1. In0.25Ga0.75As/GaAs0.625Sb0.375 on In0.8125Al0.1875As(110): ML-HSE06+SOC (remark: this method failed a lab check) valence band offset of the first layer with respect to the second layer -0.2 eV
2. CdS$_{1-x}$Te$_{x}$ (x = 0.0625)/AlSb interface, (110) orientation, at the in-plane lattice constant of GaSb: ML-HSE06+SOC (remark: this method failed a lab check) valence band offset of the first layer with respect to the second layer -1.4 eV
3. Ge/In$_{0.125}$Ga$_{0.875}$As$_{0.125}$Sb$_{0.875}$ interface, (001) orientation, at the in-plane lattice constant of Al$_{0.3125}$Ga$_{0.6875}$As: ML-HSE06+SOC (remark: this method failed a lab check) valence band offset of the first layer with respect to the second layer -0.5 eV
4. ZnS$_{0.25}$Se$_{0.4375}$Te$_{0.3125}$/In$_{0.5}$Al$_{0.125}$Ga$_{0.375}$As interface, (001) orientation, at the in-plane lattice constant of ZnTe: ML-HSE06+SOC (remark: this method failed a lab check) valence band offset of the first layer with respect to the second layer -0.4 eV
5. AlN/In$_{0.0625}$Al$_{0.3125}$Ga$_{0.625}$N interface, (0001) orientation, at the in-plane lattice constant of GaN: ML-HSE06+SOC (remark: this method failed a lab check) valence band offset of the first layer with respect to the second layer -0.4 eV
6. In$_{x}$Al$_{1-x}$P (x = 0.875)/In$_{0.4375}$Al$_{0.5625}$As$_{0.1875}$Sb$_{0.8125}$ interface, (001) orientation, at the in-plane lattice constant of InP: ML-HSE06+SOC (remark: this method failed a lab check) valence band offset of the first layer with respect to the second layer -1.1 eV
7. In$_{0.75}$Al$_{0.25}$As$_{0.75}$Sb$_{0.25}$/In$_{x}$Ga$_{1-x}$As (x = 0.875) interface, (001) orientation, at the in-plane lattice constant of Al$_{0.5625}$Ga$_{0.4375}$Sb: ML-HSE06+SOC (remark: this method failed a lab check) valence band offset of the first layer with respect to the second layer 0.1 eV
8. Si0.15625Ge0.84375/Si0.78125Ge0.21875 on Si0.4375Ge0.5625(001): ML-HSE06+SOC (remark: this method failed a lab check) valence band offset of the first layer with respect to the second layer 0.5 eV
9. In$_{x}$Ga$_{1-x}$As (x = 0.875)/In$_{x}$Al$_{1-x}$As (x = 0.3125) interface, (110) orientation, at the in-plane lattice constant of In$_{0.3125}$Al$_{0.6875}$As: ML-HSE06+SOC (remark: this method failed a lab check) valence band offset of the first layer with respect to the second layer 0.6 eV
10. InP$_{1-x}$Sb$_{x}$ (x = 0.3125)/GaSb interface, (001) orientation, at the in-plane lattice constant of In$_{0.75}$Ga$_{0.25}$As: ML-HSE06+SOC (remark: this method failed a lab check) valence band offset of the first layer with respect to the second layer -0.5 eV
11. Al$_{x}$Ga$_{1-x}$P (x = 0.1875)/Si$_{1-x}$Ge$_{x}$ (x = 0.09375) interface, (110) orientation, at the in-plane lattice constant of GaAs: ML-HSE06+SOC (remark: this method failed a lab check) valence band offset of the first layer with respect to the second layer -0.4 eV
12. ZnTe/In$_{x}$Ga$_{1-x}$P (x = 0.625) interface, (001) orientation, at the in-plane lattice constant of GaAs: ML-HSE06+SOC (remark: this method failed a lab check) valence band offset of the first layer with respect to the second layer 0.8 eV
13. Al0.75Ga0.25As0.9375Sb0.0625/In0.5Al0.5P on GaAs(110): ML-HSE06+SOC (remark: this method failed a lab check) valence band offset of the first layer with respect to the second layer 0.5 eV
14. Al0.5625Ga0.4375N/In0.25Ga0.75N on ZnO(0001): ML-HSE06+SOC (remark: this method failed a lab check) valence band offset of the first layer with respect to the second layer -0.5 eV
15. In$_{0.625}$Ga$_{0.375}$As$_{0.8125}$P$_{0.1875}$/In$_{0.875}$Ga$_{0.125}$As$_{0.8125}$Sb$_{0.1875}$ interface, (110) orientation, at the in-plane lattice constant of GaSb: ML-HSE06+SOC (remark: this method failed a lab check) valence band offset of the first layer with respect to the second layer -0.1 eV
16. Al0.3125Ga0.6875Sb/In0.5Ga0.5As0.9375P0.0625 on InP(001): ML-HSE06+SOC (remark: this method failed a lab check) valence band offset of the first layer with respect to the second layer 0.7 eV
17. In$_{x}$Ga$_{1-x}$As (x = 0.8125)/Al$_{0.375}$Ga$_{0.625}$As$_{0.0625}$Sb$_{0.9375}$ interface, (001) orientation, at the in-plane lattice constant of InP: ML-HSE06+SOC (remark: this method failed a lab check) valence band offset of the first layer with respect to the second layer -0.6 eV
18. InAs$_{1-x}$P$_{x}$ (x = 0.1875)/AlP interface, (001) orientation, at the in-plane lattice constant of GaSb: ML-HSE06+SOC (remark: this method failed a lab check) valence band offset of the first layer with respect to the second layer 0.3 eV
19. In0.875Ga0.125As/In0.75Al0.25P on InAs(001): ML-HSE06+SOC (remark: this method failed a lab check) valence band offset of the first layer with respect to the second layer 0.3 eV
20. In$_{x}$Al$_{1-x}$N (x = 0.1875)/In$_{0.25}$Al$_{0.4375}$Ga$_{0.3125}$N interface, (0001) orientation, at the in-plane lattice constant of GaN: ML-HSE06+SOC (remark: this method failed a lab check) valence band offset of the first layer with respect to the second layer -0.3 eV
21. GaAs/Zn$_{x}$Cd$_{1-x}$S (x = 0.5625) interface, (001) orientation, at the in-plane lattice constant of GaAs: ML-HSE06+SOC (remark: this method failed a lab check) valence band offset of the first layer with respect to the second layer 1.5 eV
22. GaAs0.75P0.1875Sb0.0625/In0.25Al0.75As0.25P0.75 on GaAs(110): ML-HSE06+SOC (remark: this method failed a lab check) valence band offset of the first layer with respect to the second layer 0.8 eV
23. MgS$_{1-x}$Se$_{x}$ (x = 0.4375)/ZnS$_{1-x}$Se$_{x}$ (x = 0.75) interface, (001) orientation, at the in-plane lattice constant of InP: ML-HSE06+SOC (remark: this method failed a lab check) valence band offset of the first layer with respect to the second layer -1.1 eV
24. Hg$_{0.0625}$Zn$_{0.1875}$Mg$_{0.75}$S$_{0.625}$Te$_{0.375}$/AlAs interface, (001) orientation, at the in-plane lattice constant of InP: ML-HSE06+SOC (remark: this method failed a lab check) valence band offset of the first layer with respect to the second layer -0.5 eV
25. MgS$_{1-x}$Te$_{x}$ (x = 0.4375)/Zn$_{0.0625}$Mg$_{0.9375}$S$_{0.4375}$Te$_{0.5625}$ interface, (001) orientation, at the in-plane lattice constant of InP: ML-HSE06+SOC (remark: this method failed a lab check) valence band offset of the first layer with respect to the second layer -0.1 eV
26. Al$_{x}$Ga$_{1-x}$P (x = 0.5625)/AlAs$_{1-x}$P$_{x}$ (x = 0.3125) interface, (110) orientation, at the in-plane lattice constant of GaP: ML-HSE06+SOC (remark: this method failed a lab check) valence band offset of the first layer with respect to the second layer -0.3 eV
27. MgS$_{1-x}$Se$_{x}$ (x = 0.5625)/Al$_{x}$Ga$_{1-x}$Sb (x = 0.6875) interface, (001) orientation, at the in-plane lattice constant of MgS$_{0.5}$Se$_{0.375}$Te$_{0.125}$: ML-HSE06+SOC (remark: this method failed a lab check) valence band offset of the first layer with respect to the second layer -2.5 eV
28. In$_{x}$Ga$_{1-x}$As (x = 0.375)/Si$_{0.5}$Ge$_{0.40625}$Sn$_{0.09375}$ interface, (110) orientation, at the in-plane lattice constant of Ge: ML-HSE06+SOC (remark: this method failed a lab check) valence band offset of the first layer with respect to the second layer -0.1 eV
29. In$_{0.8125}$Ga$_{0.1875}$As$_{0.375}$P$_{0.625}$/Hg$_{0.25}$Zn$_{0.25}$Mg$_{0.5}$Se interface, (001) orientation, at the in-plane lattice constant of InP: ML-HSE06+SOC (remark: this method failed a lab check) valence band offset of the first layer with respect to the second layer 0.7 eV
30. In$_{x}$Ga$_{1-x}$As (x = 0.3125)/InP interface, (001) orientation, at the in-plane lattice constant of GaAs: ML-HSE06+SOC (remark: this method failed a lab check) valence band offset of the first layer with respect to the second layer 0.4 eV
31. Si$_{1-x}$Sn$_{x}$ (x = 0.0625)/MgS interface, (110) orientation, at the in-plane lattice constant of Si: ML-HSE06+SOC (remark: this method failed a lab check) valence band offset of the first layer with respect to the second layer 2.4 eV
32. ZnSe/In$_{x}$Ga$_{1-x}$Sb (x = 0.0625) interface, (001) orientation, at the in-plane lattice constant of GaAs: ML-HSE06+SOC (remark: this method failed a lab check) valence band offset of the first layer with respect to the second layer -2.0 eV